Predictions of a model fitted to DFT for possibly hypothetical materials (not simulated directly).

Formula, Symmetry, Case, Theory, Remark, Result
cubic Au1 Cu4 Sb1 (100) surface, "F-43m, #216", -, ML-RPBE, -, adsorption energy of H by RPBE -0.07 eV
"Pnma Co2Si(101) on Pm-3m BaSnO3(110), fit 2", -, -, ML-r²SCAN+rVV10 with HSE06 band edges, this method failed a lab check, electron barrier -0.50 eV
orthorhombic ordered In₀.₄Ga₀.₆N, "Pna2₁, #33", N interstitial (Nᵢ), ML-HSE06, further charges may be stable, transition level above valence band (+1/0) 1.61 eV
Rb2KAlSb2, Ibam, -, ML-r2SCAN, -, estimated band gap 1.36 eV